Surrogate-model predictions

{"formula": "P4/nmm CuMnAs(100) on a Fd-3m silicon(100) substrate", "xc": "surrogate r2SCAN+rVV10", "remark": "this method failed a lab check: work of separation", "ideal work of separation [J/m2]": 2.1}
{"formula": "R-3m KYS2(0001) on a Pmn2_1 Ag3PSe4(010) substrate", "xc": "surrogate r2SCAN+rVV10", "ideal work of separation [J/m2]": 0.4}
{"formula": "P63/mmc Ti(10-11) on Pnma NiGe(101)", "xc": "surrogate r2SCAN+rVV10", "ideal work of separation [J/m2]": 4.3}
{"formula": "P6_3/mmc ruthenium(0001) on a Pm-3m LaZn(110) substrate", "xc": "surrogate r2SCAN+rVV10", "ideal work of separation [J/m2]": 3.4}
{"formula": "P6_322 nickel nitride (0001) on a P-6m2 indium monoselenide (0001) substrate", "xc": "surrogate r2SCAN+rVV10", "remark": "this method failed a lab check: work of separation", "ideal work of separation [J/m2]": 1.2}
{"formula": "Pnma Pt3Ge2(101) on a P-3m1 AgScSe2(0001) substrate", "xc": "surrogate r2SCAN+rVV10", "remark": "this method failed a lab check: work of separation", "ideal work of separation [J/m2]": 1.4}
{"formula": "Cmcm BaPdS2(110) on a F-43m aluminum phosphide (110) substrate", "xc": "surrogate r2SCAN+rVV10", "ideal work of separation [J/m2]": 0.6}
{"formula": "strontium(111)/tungsten dioxide (100) (tugarinovite structure) stack", "xc": "surrogate r2SCAN+rVV10", "remark": "this method has passed no lab check, and failed one on pairs that react", "ideal work of separation [J/m2]": 1.7}
{"formula": "P6/mmm yttrium disilicide (10-11) on a Pm-3m ScPt3(110) substrate", "xc": "surrogate r2SCAN+rVV10", "ideal work of separation [J/m2]": 4.1}
{"formula": "P6_3/mmc Ta4AlC3(0001) on a Cmcm zirconium pentatelluride (021) substrate", "xc": "surrogate r2SCAN+rVV10", "ideal work of separation [J/m2]": 2.2}
{"formula": "P4_2/mnm molybdenum dioxide (100) on a P-62m tantalum nitride (11-20) substrate", "xc": "surrogate r2SCAN+rVV10", "ideal work of separation [J/m2]": 0.6}
{"formula": "Pm-3m ruthenium aluminide (111) on a R-3m PtCoO2(0001) substrate", "xc": "surrogate r2SCAN+rVV10", "ideal work of separation [J/m2]": 5.7}